{"formula": "trigonal GaCo4Si4C", "sg": "#164", "xc": "ML-r2SCAN", "electrical resistivity at 300 K [μΩ-cm]": 18.0}
{"formula": "triclinic SrPt2ZnF8", "sg": "#2", "xc": "ML-HSE06", "high-frequency relative permittivity": 2.73}
{"formula": "monolayer α-In2Se3 (tetrahedral In down)/HfSiS interface", "xc": "ML-r2SCAN+rVV10 with HSE06 band edges", "remark": "this method failed a lab check", "electron Schottky barrier [eV]": 0.68}
{"formula": "LiH3As2O7", "sg": "P-1", "xc": "ML-HSE06", "static ε_r": 6.04}
{"formula": "orthorhombic Si2SbAs3(031) slab", "sg": "#55", "xc": "an ML model of the study of adsorption in HSE06+D4 (starting from r2SCAN+rVV10's structures)", "ΔE_O* (HSE06+D4) [eV]": 0.85}
{"formula": "cubic Sc2O3", "sg": "#206", "case": "F-for-O substitution (FO)", "xc": "ML-DD-RSH-CAM", "remark": "further charges may be stable", "transition level ε(0/-) measured from the VBM [eV]": 6.69}
{"formula": "FrAuCl4", "sg": "C2/c", "case": "(10-1) surface, from the bulk band edges", "xc": "ML-HSE06", "ionization energy [eV]": 7.88}
{"formula": "tetragonal Sr2MoO4(110) slab", "sg": "#139", "xc": "ML-r2SCAN", "work function Φ [eV]": 3.15}
{"formula": "orthorhombic Ca2Ti3O8", "sg": "#35", "xc": "ML-HSE06", "high-frequency relative permittivity": 4.45}
{"formula": "P63/mmc Ti2AlC(0001) on P-31c Ti3O(0001)", "xc": "ML-r2SCAN+rVV10", "remark": "this method failed a lab check", "work of interfacial separation [J/m^2]": 4.59}
{"formula": "tetragonal Zr12AgZn3", "sg": "#123", "xc": "ML-r2SCAN", "formation energy [eV/atom]": -0.10}
{"formula": "tetragonal B3Pt4(116) slab", "sg": "#119", "xc": "ML-r2SCAN", "work function Φ [eV]": 5.20}
{"formula": "orthorhombic Ba2Lu2CuPtO8", "sg": "#62", "xc": "ML-r2SCAN", "estimated band gap [eV]": 1.12}
{"formula": "monolayer α-In2Se3 (tetrahedral In down)/Fe (110) interface", "xc": "ML-r2SCAN+rVV10 with HSE06 band edges", "remark": "this method failed a lab check", "electron Schottky barrier [eV]": 0.36}
{"formula": "Y12Mg5Sc8Cu5Rh10", "sg": "R-3m", "xc": "ML-r2SCAN", "formation energy [eV/atom]": -0.54}
{"formula": "GaSb0.625As0.375/In0.3125Al0.6875As0.5Sb0.5 interface, pseudomorphic on GaAs(001)", "xc": "ML-HSE06 + spin-orbit coupling", "remark": "this method failed a lab check", "VBO (GaAs0.375Sb0.625 − In0.3125Al0.6875As0.5Sb0.5) [eV]": 0.34}
{"formula": "rhombohedral CaB6", "sg": "#166", "xc": "ML-r2SCAN", "remark": "without LO-TO splitting", "highest-frequency Γ mode without LO–TO splitting [cm-1]": 1173}
{"formula": "a-Si21.3Hf10.7Te1.3O66.7", "xc": "ML-r2SCAN+rVV10", "remark": "a learned potential made the glass", "dens. [g/cm3]": 4.33}
{"formula": "monolayer HfS2 on CuZn(110)", "xc": "ML-r2SCAN+rVV10", "energy per unit area to separate the interface into unrelaxed slabs [J/m^2]": 0.50}
{"formula": "amorphous Hf46Sc39Al15 oxide", "xc": "ML-r2SCAN with HSE06's shift", "remark": "a learned potential made the glass; this method failed a lab check", "estimated Tauc band gap [eV]": 5.51}
{"formula": "monoclinic CaMnSn2O5", "sg": "#12", "xc": "ML-r2SCAN+U", "electron effective mass [m_e]": 0.47}
{"formula": "a-P20.3Ba8.4Ta3.5O67.8", "xc": "ML-r2SCAN+rVV10", "remark": "a learned potential made the glass", "energy of formation [eV/atom]": -2.75}
{"formula": "orthorhombic Cu5P2", "sg": "#72", "xc": "ML-r2SCAN", "ω_p [eV]": 4.36}
{"formula": "amorphous Zn69Si19S9Ga3 oxide", "xc": "ML-r2SCAN+rVV10", "remark": "a learned potential made the glass", "dens. [g/cm3]": 4.48}